Estimates, from a fitted model

ML-estimated band-gap energy [electron-volts]
CsSrAsS4 2.87
Ba₃Gd₂P₄S₁₅.₄Se₀.₆ 3.22
BNbSe₄ 1.39
Hg₅.₅₂Ca₀.₄₈H₁₄O₉ 3.30
CsPS₆ 2.88
BaLi5Er3TiS10 2.06
FePSe 0.29
HoTiNO₂ 2.21
K₀.₄₅Ag₀.₅InSe₁.₂₅S₀.₇₅ 1.73
LiSc(IO3)4 4.43
Mn(AsSe₂)₂ 1.12
In₀.₅₃Ga₀.₃₇Al₀.₁As₀.₉Sb₀.₁ [F-43m, No. 216] 0.80
Eu2Ho4ZrCo2S12 1.04
LiInGeTe2S2 1.87
SIrIn 0.98
TlYb₅Se₈ 1.22
Na₃GdGe₂O₇ 4.66
TmTa0.95Nb0.05O4 4.90
SrNd₂Mg₂O₆ 5.33
Ba₄InAg₀.₈₅Tl₀.₁₅Se₆ 2.24
Li₀.₉Rb₀.₁H₆NO₆ 4.52
Ag0.5Na0.5CeS3 1.45
Cu₀.₉₅BrO₀.₀₅ 2.77
DySbO₄ 4.24